Neural-network predictions for real and hypothetical materials (not simulated directly)

* orthorhombic Ru₃SeS₅ (Pmn2₁, No. 31): ML-vdW-DF3-opt2 formation enthalpy -0.6 eV per atom
* orthorhombic Sr₃O₂ (Cmcm, No. 63): ML-DFT-r2SCAN formation enthalpy -2.3 eV per atom
* trigonal Ca₂NiPt₄Sn₃ (P3̄m1, No. 164): ML-DFT-r2SCAN formation enthalpy -0.7 eV per atom
* tetragonal La₂Yb₂Sb₃Te₆ (I4/mmm, No. 139): ML-r2SCAN+rVV10 formation enthalpy -1.3 eV per atom
* Cd21BiAs14 (P-3m1): ML-r2SCAN+rVV10 formation enthalpy -0.1 eV per atom
* orthorhombic Au₅ScIn₆ (Immm, No. 71): ML-DFT-r2SCAN formation enthalpy -0.3 eV per atom
* rhombohedral Sr₂Al₇ (R3̄m, No. 166): ML-DFT-r2SCAN formation enthalpy -0.2 eV per atom
* Y4Nb3Ag2Ge4 (Cmcm): ML-DFT-r2SCAN formation enthalpy -0.6 eV per atom